The following values are all machine-learning estimates of the named functional's results, rather than calculations or measurements. Some random noise has been added.

Here the segregation energy (dopant energy at the best interface site minus that inside the semiconductor) for an interface between Hf5Ge3 (Mn5Si3 type) and Si(110) containing the Sb-on-Si substitution (remark: an idealized interface) is given by ML-predicted r2SCAN as -0.7 eV.
Note on a single As atom replacing Si at the interface between Li and SiGe(110) (remark: an idealized interface): segregation energy (final minus initial energy as the dopant leaves the semiconductor interior for the best interface site) with ML-predicted r2SCAN is about -1.38 eV.
We consider A-type sesquioxide-type La2O3(0001) covered first with S at a coverage of 3/4 ML and then with Pd(111) (remark: this method failed a lab check: a work of adhesion's change between two substrates), for which the ML-predicted r2SCAN+rVV10 impurity-modified work of separation is 0.8 J/m2.
[ML-predicted r2SCAN+rVV10] The separation energy per unit area (after relaxation, impurity kept on the side that minimizes the energy) for Ni(111)/zircon-type ZrSiO4(101) with S at 3/4 monolayer coverage between film and substrate (remark: this method failed a lab check: a work of adhesion's change between two substrates) is 0.59 J/m2.
This section concerns an interface holding 9.9e14 atoms/cm² of O between Zn(0001) and Ta2C(01-12) (anti-CdI2 structure) (remark: not checked against measurements), whose work of adhesion (energy per area to part the interface into relaxed surfaces, leaving the impurity where the energy is lower) in ML-predicted r2SCAN is 0.0 J/m².
ML-predicted HSE06 binding energy for the first-neighbour pair formed by an interstitial Li atom and Sb occupying one Ge site in rutile GeO2 (remark: all defects neutral): about 0.02 eV.
The table lists the ML-predicted r2SCAN work of separation after relaxation for the Co(0001)/LiF(001) (rock salt structure) junction incorporating 3.2e14 atoms/cm² of B (remark: not checked against measurements) as 0.4 J/m².
The ML-predicted HSE06 prediction for the stepwise interstitial binding energy of the Te2V cluster in Si with a single B interstitial attached (remark: all defects neutral) is 4.2 eV.
The predicted binding energy (drop in energy from two distant neutral defects to one neutral pair) for Ta on the Ge sublattice adjacent to a single Sc atom replacing Ge in SiGe, using ML-predicted HSE06, is about 1.5 eV.
